{"formula": "MgHg2Te3Ru3O18", "sg": "P21/m", "xc": "ML-r²SCAN", "mean electron effective mass [m_e]": 3}
{"formula": "Fr3Ni2F7", "sg": "I4/mmm", "xc": "ML-r²SCAN+U+rVV10", "mean electron effective mass [m_e]": 6}
{"formula": "InHf2(PO4)3", "sg": "R-3c", "xc": "ML-r²SCAN", "mean electron effective mass [m_e]": 3}
{"formula": "CaBi2F8", "sg": "I422", "xc": "ML-r²SCAN", "mean electron effective mass [m_e]": 1.4}
{"formula": "Mn3(P2O7)2", "sg": "P1", "xc": "ML-r²SCAN, without spin-orbit coupling, over all directions", "mean electron effective mass [m_e]": 7}
{"formula": "Sr5Fe3O12F", "sg": "P1", "xc": "ML-r²SCAN+U", "mean electron effective mass [m_e]": 5}
{"formula": "CaBa2O3", "sg": "Imm2", "xc": "ML-r²SCAN", "mean electron effective mass [m_e]": 0.6}
{"formula": "YInGeO5", "sg": "C2/c", "xc": "ML-r²SCAN", "mean electron effective mass [m_e]": 0.4}
{"formula": "TlSO3Cl", "sg": "R-3m", "xc": "ML-r²SCAN", "mean electron effective mass [m_e]": 1.1}
{"formula": "CuGaF6", "sg": "P-1", "xc": "ML-r²SCAN", "mean electron effective mass [m_e]": 11}
{"formula": "CuCrTiS4", "sg": "Cm", "xc": "ML-r²SCAN", "mean electron effective mass [m_e]": 0.9}
{"formula": "Ba2O3", "sg": "R-3", "xc": "ML-r²SCAN+rVV10", "mean electron effective mass [m_e]": 1.1}
{"formula": "LaAuS2", "sg": "Pbcm", "xc": "ML-r²SCAN", "mean electron effective mass [m_e]": 0.6}
{"formula": "Rb2Tl2PbO6", "sg": "C2/m", "xc": "ML-r²SCAN+U", "mean electron effective mass [m_e]": 0.4}
{"formula": "AgMg2(PO4)2", "sg": "I4cm", "xc": "ML-r²SCAN", "mean electron effective mass [m_e]": 9}
{"formula": "Ba2Bi2O5", "sg": "C2/m", "xc": "ML-r²SCAN", "mean electron effective mass [m_e]": 0.7}